Estimates, from a fitted model

# ML-estimated forbidden gap [electron volts]; ML-estimated zero-frequency dielectric constant; ML-estimated temperature of fusion [K]; ML-estimated Vickers hardness [GPa]
Br3Nd3O6W, 3.3, 17.8, 1700, 4.27
Ce2CuO3RbSe (space group Cmcm), 2.0, 14.9, 1800, 4.40
V3Cd6H4CO16, 2.8, 12.8, 1200, 3.88
NaI0.9Br0.1O3, 4.2, 7.3, 740, 1.97
Li0.96Na0.04SmAs2Zn6, 0.69, 24.0, 1200, 3.90
InSn2Bi3Te0.24Se7.76 (space group C2/m), 0.60, 84, 940, 0.97
Cu0.4445Li0.1905Ga0.61Ge0.38S2, 2.5, 9.1, 1200, 4.18
O11Ta2Tl4, 2.4, 28.7, 1500, 5.5
GeS0.1Se0.9, 1.2, 21.9, 850, 1.32
Cs0.34Rb0.66Lu7S11 (space group Cmce), 2.0, 13.5, 1900, 4.06
CsSn0.1Ge0.9Br3, 2.4, 15.7, 690, 0.74
Cl2Co2KLaS3, 1.9, 11.3, 1100, 2.25
Gd4O4RuS4, 1.2, 17.4, 1800, 5.5
Hf2MgO22S4Ta2, 4.3, 11.3, 1300, 5.8
Cl3CrH9N3, 3.0, 5.01, 570, 1.32
Ag2GeSe0.5S2.5, 1.8, 10.7, 940, 1.67
Si0.61Ge0.39, 1.0, 12.7, 1400, 9.3
BrGdH2O5, 4.9, 9.0, 870, 2.52
Ag0.6Li0.4SiIrSe4, 1.4, 12.4, 1200, 3.18
Cs2NaScI5.64F0.36, 3.1, 7.3, 890, 0.98
Cu2CdGeS3.7Se0.3, 1.9, 10.1, 1200, 3.09
Tl1.92O0.78C0.18N0.12, 1.1, 29.6, 720, 1.04
AlKTe2, 2.7, 9.6, 1100, 1.02
CuNiO7Ta2, 2.7, 20.3, 1900, 10.0